ML-r²SCAN with spin–orbit coupling gives C10H8P4O3Se (space group P2_1, No. 4) a valence-band spin splitting Δv of 0.15 meV.
ML-r²SCAN with spin–orbit coupling gives Hf2Pt2AlSb (space group I-42d, No. 122) a valence-band spin splitting Δv of 18.67 meV.
ML-r²SCAN with spin–orbit coupling predicts that PbVO2(PO4) (space group P21/c) has a valence-band spin splitting Δv of 0.00 meV.
ML-r²SCAN with spin–orbit coupling predicts that Cs16Li8P6O3 (space group Immm, No. 71) has a valence-band spin splitting Δv of 0.00 meV.